Estimated by a model fitted to DFT

We ran estimated r2SCAN+rVV10 on tetragonal Ba2PbO4 (001) on top of monoclinic MnPS3 (001) and found that its work of separation is 0.38 J/m².
When Pm-3m LaPb3(100) on R-3 MnTiO3(10-14) is calculated with estimated r2SCAN+rVV10 (remark: this method failed a lab check: work of separation), the work of separation is 1.41 J/m².
When anti-ThCr2Si2-type Gd2BiO2 (001) on top of tetragonal FeGa3 (001) is calculated with estimated r2SCAN+rVV10 (remark: this method failed a lab check: work of separation), the work of separation is 1.99 J/m².
When the Mg (0001)/Y-terminated YB2 (11−21) interface is calculated with estimated r2SCAN+rVV10 (remark: this method has passed no lab check, and failed one on pairs that react), the work of separation is 1.27 J/m².
When rhombohedral LaCuO2 (01-12) on top of monoclinic HfO2 (111) is calculated with estimated r2SCAN+rVV10, the work of separation is 1.47 J/m².
When hexagonal Mg (10-11) on top of orthorhombic RuB2 (100) is calculated with estimated r2SCAN+rVV10, the work of separation is 2.73 J/m².
We ran estimated r2SCAN+rVV10 on rhombohedral RbErO2 (0001) on top of 6H SiC (0001)B and found that its work of separation is 0.8 J/m².
When cubic LaNi2 (100) on top of MAX-phase V2GaC (0001) is calculated with estimated r2SCAN+rVV10, the work of separation is 3.73 J/m².
We ran estimated r2SCAN+rVV10 on Cmc21 Ca3Ti2O7(100) on R-3m B6O(01-12) and found that its work of separation is 2.14 J/m².
We ran estimated r2SCAN+rVV10 on cubic AlAs (111)B on top of cubic AlP (111)A and found that its work of separation is 2.86 J/m².
When P-3m1 SnSe2(0001) on R-3c GaBO3(10-11) is calculated with estimated r2SCAN+rVV10, the work of separation is 0.29 J/m².
We ran estimated r2SCAN+rVV10 on cubic Rb2Te (111) on top of chalcopyrite CuAlTe2 (103) and found that its work of separation is 0.37 J/m².
We ran estimated r2SCAN+rVV10 on Sr(001) on CaTiO3(001) (orthorhombic perovskite structure) (remark: this method failed a lab check: a work of adhesion's change between two substrates) and found that its work of separation is 1.03 J/m².
We ran estimated r2SCAN+rVV10 on Fd-3m HfMo2(100) on Im-3m K(111) and found that its work of separation is 1.2 J/m².
We ran estimated r2SCAN+rVV10 on tetragonal Ti2N (110) on top of orthorhombic Pd2B (110) and found that its work of separation is 4.41 J/m².
When P3121 IrGe4(10-11) on P4/mmm PdHg(101) is calculated with estimated r2SCAN+rVV10, the work of separation is 1.85 J/m².
When trigonal Ti3O (10-10) on top of rhombohedral Sr3P2O8 (0001) is calculated with estimated r2SCAN+rVV10 (remark: this method failed a lab check: work of separation), the work of separation is 1.07 J/m².
We ran estimated r2SCAN+rVV10 on Fm-3m ErSb(100) on P63/mmc Ru2B3(10-10) and found that its work of separation is 2.32 J/m².
When monoclinic CoGe (001) on top of fcc Ac (111) is calculated with estimated r2SCAN+rVV10, the work of separation is 3.2 J/m².
We ran estimated r2SCAN+rVV10 on orthorhombic Ti3B4 (001) on top of hexagonal Ba4Ta2O9 (10-12) (remark: this method failed a lab check: work of separation) and found that its work of separation is 1.11 J/m².
We ran estimated r2SCAN+rVV10 on tetragonal Sr2ZnN2 (110) on top of rhombohedral CsICl2 (01-12) and found that its work of separation is 0.37 J/m².
When CsCl-type SmRh (110) on top of hexagonal NbAu2 (10-10) is calculated with estimated r2SCAN+rVV10, the work of separation is 3.61 J/m².
When cubic LaPd3 (100) on top of tetragonal Ta2B (211) is calculated with estimated r2SCAN+rVV10, the work of separation is 4.27 J/m².
We ran estimated r2SCAN+rVV10 on trigonal MgBr2 (0001) on top of monoclinic BiO2 (111) and found that its work of separation is 0.27 J/m².